delta-LiAlO2
functional: ML-hybrid DFT (HSE06)
estimated band gap: 8.3 eV

GeRu2O5 (space group P-3m1)
functional: ML-hybrid DFT (HSE06)
estimated band gap: 0.1 eV